amorphous Al66B34 oxide | ML-r2SCAN with HSE06's shift (remark: a learned potential made the glass; this method failed a lab check) | estimated Tauc gap: 6.30 eV
HfZnGa2 [P42/mmc] | ML-HSE06 | estimated band gap: 0.00 eV
nickel germanide/diamond (110) interface | ML-r2SCAN | interface energy: 4.02 J/m²
SnPtSe [#29], Cu$_\text{Se}$ | ML-HSE06 (remark: further charges may be stable) | transition level above valence band (+1/0): 0.34 eV
Cu$_{4}$CrLi$_{2}$RbF$_{16}$ [#13] | ML-HSE06 | electronic permittivity: 2.70
Zr$_{3}$Cu$_{4}$Si$_{2}$/gallium nitride (0001) interface | ML-r2SCAN with HSE06 band edges (remark: this method failed a lab check) | electron barrier: 0.52 eV
NaPuBr6 (11-20) surface [R-3, No. 148] | ML-r2SCAN+rVV10 | ionization potential: 7.22 eV
Rh$_{4}$CsSi$_{3}$ [#166] | ML-r2SCAN+rVV10 | bulk modulus: 69 GPa
BiGd$_{3}$O$_{4}$Cl$_{4}$ [#25] | ML-r2SCAN | mean lattice thermal conductivity with one isotope of each element at 300 K by the Boltzmann equation in r2SCAN: 3.19 W/(m K)
NbAu$_{2}$ (10-11) on a gallium selenide (0001) (P6$_{3}$/mmc) substrate | ML-r2SCAN+rVV10 (remark: this method failed a lab check) | work of separation: 0.61 J/m²
Al2V11Ge3W2Au6 [P4/m] | ML-r2SCAN | formation energy: -0.23 eV per atom
glassy Si$_{0.57}$Se$_{0.43}$ | ML-r2SCAN+D3 (remark: a learned potential made the glass) | formation energy: -0.27 eV/atom